| formula | functional | remark | result |
|---|---|---|---|
| a-S-Ge-Te (39 at.% Ge and 12 at.% Te, balance S) | ML-r²SCAN+D3 | a learned potential made the glass | estimated band gap excluding tail states 1.66 eV |
| amorphous Si76Y22Ti2 oxide | ML-r²SCAN | a learned potential made the glass | estimated bandgap energy with band tails included 4.12 eV |
| amorphous Y50Si35La15 oxide | ML-r²SCAN | a learned potential made the glass | estimated bandgap energy with band tails included 4.45 eV |
| amorphous silicon strontium oxide (Si0.74Sr0.26O1.74) | ML-r²SCAN | a learned potential made the glass | estimated bandgap energy with band tails included 4.32 eV |